Learned estimates of DFT results for real and hypothetical materials (not simulated directly):

| Formula | Space group | Case | Theory | Remark | Result |
|---|---|---|---|---|---|
| Fr₂NpO₄ | I4/mmm, #139 | - | ML-r²SCAN | - | electron effective mass 2.4 m_e |
| PbZr0.25Sn0.75O3/SrZrO3 on BaSnO3(001) | - | - | an ML model of a dielectric-dependent hybrid with spin–orbit coupling | this method failed a lab check | hole barrier from the first layer into the second 1.0 eV |
| Pd(001) coating on AlN(112̄0) | - | - | ML-r2SCAN+rVV10 with HSE06 band edges | - | electron barrier 3.5 eV |
| GeNi₂Y₂ | C2/c, #15 | - | ML-r²SCAN | - | mean linear thermal expansion at 300 K 12 ppm/K |
| Hf (hafnium metal) | P6₃/mmc, #194 | dilute Rh impurity | ML-r²SCAN | - | heat of solution from its element -0.2 eV |
| silicon magnesium germanium oxide glass (Si₀.₈₃Mg₀.₁Ge₀.₀₇O₁.₉) | - | - | ML-r2SCAN+rVV10 | a learned potential made the glass | density 2.4 g/cm³ |
| Ga(010)/1L-PdSe₂ | - | - | ML-r2SCAN+rVV10 | - | unrelaxed work of separation 2.4 J/m² |
| TaWTe4 | Cm | (010) surface | ML-r2SCAN+rVV10 | - | surface energy 0.8 J/m2 |
| barium titanium oxide glass (Ti/(Ba+Ti) = 0.46) | - | - | ML-r2SCAN+rVV10 | a learned potential made the glass | formation energy -3.3 eV/atom |
| amorphous S98Ca2 oxynitride with 27% N | - | - | ML-r2SCAN+rVV10 | a learned potential made the glass | density 3.0 g/cm³ |
| As-Se-Ge glass (43 at.% Se and 9 at.% Ge, balance As) | - | - | ML-r2SCAN+rVV10 | a learned potential made the glass | formation energy 0.0 eV/atom |
| La8Sn5S | I-4 | (101) surface | ML-RPBE | - | adsorption energy of OH by RPBE -2.3 eV |
| silicon yttrium boron oxide glass (Y/(Si+Y+B) = 0.39, B/(Si+Y+B) = 0.13) | - | - | ML-r2SCAN with HSE06's shift | a learned potential made the glass; this method failed a lab check | predicted Tauc gap 6.5 eV |
| non-crystalline Co-Fe-Na (20 at.% Fe and 9 at.% Na, balance Co) | - | - | ML-r²SCAN | a learned potential made the glass | formation energy 0.2 eV/atom |
| Na₃PaPb₂Te₆ | C2/m, #12 | - | ML-r2SCAN+rVV10 | - | electron effective mass 20 m_e |
| S₂Sb₅Se₅ | P3̄m1, #164 | - | ML-r2SCAN+rVV10 | - | shear modulus 15 GPa |
| As₃Cu₉Hg₃S₁₃Sn | R3, #146 | temperature: 300 | ML-r²SCAN | - | mean lattice thermal conductivity with one isotope of each element at 300 K by the Boltzmann equation in r2SCAN 0.6 W/(m K) |
| hexagonal WN(0001)/trigonal CaZn₂P₂(0001) stack | - | - | ML-r2SCAN+rVV10 | this method failed a lab check | work of separation 2.8 J/m² |
| ordered CdTe₀.₂Se₀.₈ | P3m1, #156 | - | ML-r2SCAN+rVV10 | - | mean lattice thermal conductivity with one isotope of each element at 300 K by the Boltzmann equation in r2SCAN 3.1 W/(m K) |
| tetragonal AlInAs₂(100) [zincblende (110)]/rhombohedral NaInSe₂(101̄4) stack | - | - | ML-r2SCAN+rVV10 | this method failed a lab check | work of separation 0.7 J/m² |
| GeIrLi₄O₆ | C2, #5 | - | ML-r²SCAN | - | shear modulus 64 GPa |
| Rh(001) on CdF2(111) (fluorite structure) | - | - | ML-r2SCAN+rVV10 | this method failed a lab check | work of separation 1.0 J/m² |
| tantalum germanium oxide glass (Ta₀.₉₄Ge₀.₀₆O₂.₄₇) | - | - | ML-r2SCAN+rVV10 | a learned potential made the glass | formation energy -3.0 eV/atom |
| Ca₂FLiO₄Si | P2₁/m, #11 | - | ML-HSE06 | - | electronic permittivity 2.7 |
| VGe₂/GaAs(001) Schottky junction | - | - | ML-r²SCAN | - | interface energy 1.1 J/m² |
| Cs3AuSn4 | Pmmn | (110) surface | ML-r2SCAN+rVV10 | - | ionization potential 2.1 eV |
| ordered K₁.₅Li₀.₅SeO₄ | P3̄m1, #164 | - | ML-r²SCAN | - | hole mass 6 m_e |
| junction between InAs and ZnCdSe (Zn content 56.25%), strained to InP (001) | - | - | ML-HSE06 with spin–orbit coupling | this method failed a lab check | electron barrier from the first layer into the second 0.5 eV |
| Al-Ga-In-O glass (cation ratio Al:Ga:In = 54:24:22) | - | - | ML-r2SCAN+rVV10 | a learned potential made the glass | Young's modulus 131 GPa |
| Ag₂SbSe₄Y | Imma, #74 | - | ML-r2SCAN+rVV10 | - | electron effective mass 0.25 m_e |
| Au₂Mg₃Sn | P3̄m1, #164 | - | ML-r²SCAN | - | predicted band gap 0.0 eV |
| CdCs₂HfO₄ | F4̄3m, #216 | - | ML-r²SCAN | - | electronic permittivity by r2SCAN 3.2 |